- YCdSi (P-6m2): ML-r²SCAN average volume per atom 22.2 Å^3/atom
- SrMg2Zn (Cmcm): ML-r²SCAN average volume per atom 26.9 Å^3/atom
- ZrPdZn2 (F-43m): ML-r²SCAN average volume per atom 16.1 Å^3/atom
- Mo3TeCl3F4 (P3m1): ML-rev-vdW-DF2 average volume per atom 21.0 Å^3/atom
- HfW3S8 (I41/a): ML-r²SCAN average volume per atom 20.1 Å^3/atom
- YFePdAs (P42/mmc): ML-r2SCAN+rVV10 average volume per atom 17.7 Å^3/atom
- BaCuCrS3 (Cmcm): ML-r2SCAN+rVV10 average volume per atom 19.8 Å^3/atom
- NdRhAl (Pnma): ML-r²SCAN average volume per atom 20.2 Å^3/atom
- Cr2Cu14B (P42/mnm): ML-r²SCAN average volume per atom 11.6 Å^3/atom
- Rh5Sn7 (I4mm): ML-r²SCAN average volume per atom 19.5 Å^3/atom
- Rb2SnSi3O9 (F222): ML-r²SCAN average volume per atom 14.8 Å^3/atom
- Y2GeS5 (C2/m): ML-r²SCAN average volume per atom 24.1 Å^3/atom